Estimates for ideal, clean interfaces

Formula  Functional  W_sep [J/m2]
P6/mmm LaGa2(0001) on Pnma Ru2Si(010)  surrogate r2SCAN+rVV10  3.11